These calculated values have been blurred a little, so none is exact.

This section concerns a pair made of C at the Ga position and P at the N position (CGa–PN) in GaN (remark: C_Ga–P_N(+1) can rearrange into a lower defect; C_Ga–P_N can rearrange into a lower defect), whose binding energy of the complex ((C_Ga-P_N)^{1+} from C_Ga^{1+} + P_N^{0}, energy released on pairing) in approximate r²SCAN is 1.90 eV.
Next is a pair made of an interstitial F atom and an interstitial F atom (F_i–F_i) in GaN (remark: the host may rearrange around F_i–F_i(0)), where approximate HSE06 puts the metastable E_c − ε(0/1−) at 2.18 eV.
With exchange and correlation described by approximate r²SCAN, the unrelaxed W_sep for crystalline TiWN2 on amorphous ZrO2 (remark: a learned potential made the glass) is 2.40 J/m2.
The table lists the approximate r2SCAN with HSE06 band edges Schottky barrier to the conduction band for Hf on β-Ga2O3(100) (remark: this method failed its lab check) as about 0.42 eV.
The predicted binding energy of the complex (neutral defects, energy released on pairing) for a pair made of Zr at the Si position and an interstitial Li atom (Zr_Si–Li_i) in alpha-quartz SiO2, using approximate HSE06, is 1.25 eV.
If approximate HSE06 is used for B on N's site next to C on N's site in h-BN (P63/mmc), the resulting binding energy of the complex ((B_N-C_N)^{1-} from B_N^{0} + C_N^{1-}, energy released on pairing) is about 0.2 eV.
Approximate HSE06 puts the binding energy of the complex (neutral defects, energy released on pairing) for a pair made of a missing Ge atom and an interstitial H atom (V_Ge–H_i) in zinc blende SiGe (ordered alloy phase) (remark: v_Ge–H_i(0) can rearrange into a lower defect; v_Ge(0) can rearrange into a lower defect) at 2.75 eV.
The entry for a pair made of Si at the Al position and Ti at the Al position (SiAl–TiAl) in alpha-Al2O3 (remark: some electrons of Si_Al(-3) may be the host's own) records the approximate PBE0 binding energy of the complex ((Si_Al-Ti_Al)^{4-} from Si_Al^{3-} + Ti_Al^{1-}, energy released on pairing) as about -0.55 eV.
Using approximate HSE06, we find that the energy on the substitutional site in the interior of Si relative to the main interface site for a substitutional Sb impurity (Ge or Si site) at the Si0.75Ge0.25-on-Si(110) interface (1.19×10¹⁴ atoms/cm²) (remark: the alloy is an ordered stand-in) is 0.03 eV.
